Neural-network predictions for materials that may not exist (not calculations)

BeAl2SiO6 (Pnma) by ML-r²SCAN shifted to the HSE06 gap => refractive index at long wavelengths 1.69
LuSiBO5 (P21/c) by ML-r²SCAN+U shifted to the HSE06 gap => refractive index at long wavelengths 1.74
Na3Co3MnO8 (R-3m) by ML-r²SCAN+U shifted to the HSE06 gap => refractive index at long wavelengths 2.10
ordered Ca2Sn4.5Ge0.5O12 (Pm) by ML-r²SCAN shifted to the HSE06 gap => refractive index at long wavelengths 1.86